These calculated values have been blurred a little, so none is exact

β-Ga2O3, Ti at a site normally held by Ga adjacent to a vacancy left by a missing Ga atom / approximate HSE06 / 0/-2 level, VBM-referenced: 1.72 eV
α-Al2O3 (space group R-3c), complex of C replacing an O atom and La at an Al site / approximate HSE06 (remark: the host may rearrange around C_O–La_Al(+2)) / binding energy (positive if they attract) (C_O(+2) + La_Al(0) → C_O–La_Al(+2)): 2.62 eV
HfZrO4 (space group Pc), complex of Sr occupying one Hf site and one F atom in place of a host O atom at nearest-neighbour separation, an ordered alloy / approximate HSE06 / binding energy associated with F_O(-1) + Sr_Hf(-2) → F_O–Sr_Hf(-3): 0.08 eV
α-quartz SiO2 (space group P3221), complex of a C_O substitution and a F_i interstitial / approximate HSE06 (remark: C_O–F_i can rearrange into a lower defect) / 0/-1 level, VBM-referenced: 5.82 eV
zinc-blende GaAs (space group F-43m), In on the Ga sublattice paired with the V_As defect at nearest-neighbour distance / approximate HSE06 (remark: v_As can rearrange into a lower defect) / neutral binding energy: 0.87 eV
diamond cubic Si, 1NN complex of the Al_Si substitutional defect with S at a site normally held by Si / approximate HSE06 / binding energy associated with Al_Si(-1) + S_Si(+1) → Al_Si–S_Si(0): 0.88 eV
baddeleyite-type HfO2, S on O's site next to interstitial F / approximate HSE06 (remark: S_O–F_i(+5) can rearrange into a lower defect; the host may rearrange around S_O–F_i(+5); S_O–F_i(+5) may not be converged; S_O–F_i can rearrange into a lower defect; the host may rearrange around S_O(+6); S_O(+6) may not be converged; F_i can rearrange into a lower defect) / complex binding energy for total charge +5: 3.17 eV
monoclinic ZrO2, Mg at a site normally held by Zr next to a single Mg atom replacing Zr / approximate HSE06 (remark: the host may rearrange around Mg_Zr–Mg_Zr(0)) / charge-neutral pair binding energy: 0.89 eV
hafnon, HfSiO4, boron atom occupying a silicon site next to a Ti_Hf substitution / approximate HSE06 / binding energy of the complex formed via B_Si(0) + Ti_Hf(0) → B_Si–Ti_Hf(0): 0.71 eV
bulk 2H-WS2, complex of a single S vacancy and a vacancy left by a missing S atom at nearest-neighbour separation / approximate HSE06 / stabilization energy of the pair in v_S(0) + v_S(0) → v_S–v_S(0): 0.16 eV
4H-SiC (space group P63mc), Ti on Si's site next to a vacancy of Si / approximate HSE06 (remark: Ti_Si–v_Si(-1) can rearrange into a lower defect; Ti_Si–v_Si can rearrange into a lower defect) / ε(-1/-2) referenced to the valence band edge: 2.35 eV
c-BN, magnesium on the boron site paired with a vacancy on the nitrogen site / approximate HSE06 / -1/-2 transition level relative to the CBM (downward): -0.06 eV
wurtzite ZnO, Ag on Zn's site next to N on O's site / approximate HSE06 / energy of the +3/+2 transition above the valence band top: -0.1 eV
β-Si3N4, vacancy left by a missing N atom and substitutional C on the N site side by side / approximate HSE06 / complex binding energy, C_N(-1) + v_N(0) → C_N–v_N(-1): 0.27 eV
rutile SnO2, Cl on interstitial sites in charge state +1 / approximate HSE06 / migration enthalpy (along [0 0 1]): 0.59 eV
ZnSe (space group F-43m), migration of interstitial calcium, zinc-blende, charge +2 / approximate HSE06 / migration energy (in all three dimensions): 1.13 eV
wurtzite GaN, As on N's site next to F on N's site / approximate HSE06 / distance of the +2/0 level below the conduction band: 0.86 eV
litharge-type SnO, In on Sn's site next to In on Sn's site / approximate HSE06 / complex binding energy with E_F at mid-gap: 0.07 eV
Si2N2O (space group Cmc21), C on N's site next to N on O's site / approximate HSE06 / transition level above valence band (0/-1): 2.13 eV
ZrSiO4 (space group I41/amd), La on Zr's site next to N on O's site / approximate HSE06 (remark: La_Zr–N_O(+5) may not be converged; La_Zr–N_O(+4) may not be converged; the host may rearrange around La_Zr–N_O(+4); the host may rearrange around La_Zr–N_O(+5)) / position of the +5/+4 level above the VBM: -0.17 eV
bixbyite In2O3, complex of Zr replacing an In atom and a F atom at an interstitial site / approximate HSE06 (remark: F_i can rearrange into a lower defect) / binding energy of the +1 complex: 0.26 eV
rutile GeO2 (space group P42/mnm), N on the O sublattice adjacent to one H atom in an interstitial position / approximate HSE06 (remark: N_O–H_i(+6) can rearrange into a lower defect; N_O–H_i(+6) may not be converged; the host may rearrange around N_O–H_i(+6); N_O(+5) can rearrange into a lower defect; N_O(+5) may not be converged; the host may rearrange around N_O(+5)) / complex binding energy with E_F at the valence band's top: -1.19 eV